{"compound": "Au₄Cu₁₆Fe₅Ga₁₅", "space_group": "P4/mmm", "method": "ML-r²SCAN", "remark": "probably metallic, and in good metals electrons carry most of the heat", "minimum lattice thermal conductivity [W/mK]": 0.822}
{"compound": "NbRuSb(110) contacted by CoPt(101)", "method": "ML-r2SCAN+rVV10 with HSE06 band edges", "remark": "this method failed a lab check", "E_F − E_v at the interface [eV]": 0.63}
{"compound": "Rb₃SbS₃", "space_group": "C222₁", "method": "ML-r2SCAN + SOC", "r²SCAN energy gap with spin-orbit interaction [eV]": 2.75}
{"compound": "Ti₂GeWN₆", "space_group": "R3", "system": "at a temperature of 300 K", "method": "ML-r²SCAN", "constant-volume heat capacity [MJ/(m³ K)]": 2.83}
{"compound": "AlScAg₂", "space_group": "P6₃/mmc", "method": "ML-r²SCAN", "DOS at the Fermi level (SOC included) [per eV per atom]": 0.572}
{"compound": "(110)-oriented Zr₃O₃N₂ surface", "space_group": "Cmcm", "method": "ML-r²SCAN", "mean in-plane tensile surface stress [N/m]": 1.39}
{"compound": "rhenium trioxide-type ReO₃(110) covered by Os(0001)", "method": "ML-r2SCAN+rVV10", "remark": "this method failed a lab check", "contact angle [deg]": 132}
{"compound": "C₁₈H₁₄F₄N₂O₂", "space_group": "P1̄", "method": "ML-r2SCAN+rVV10 shifted to the HSE06 gap", "ideal solar cell efficiency for a 0.5 μm thick absorber with direct absorption only [%]": 0.2}
{"compound": "MnPdCu6", "space_group": "Fm-3m", "method": "ML-r²SCAN", "spin polarization ratio at the Fermi energy (absolute value) [%]": 0.5}
{"compound": "Ru₄ScPd₃", "space_group": "P4/mmm", "method": "ML-r²SCAN", "mass per unit volume [g/cm³]": 10.9}
{"compound": "In3GaSb2As2", "space_group": "R-3c", "method": "ML-r²SCAN", "wavenumber ν̃ of the most intense IR line [cm⁻¹]": 190}
{"compound": "Ge₁₅TaTe₂₄", "space_group": "P1", "method": "ML-r2SCANh", "atomic volume [Å³/atom]": 33.6}